Estimates for ideal, clean interfaces

* InN (112̄0) [P6₃mc]/AlInN₂ (010) [Pmc2₁] [wurtzite (10-10)] junction: estimated r2SCAN+rVV10 work of interfacial separation 1.6 J m-2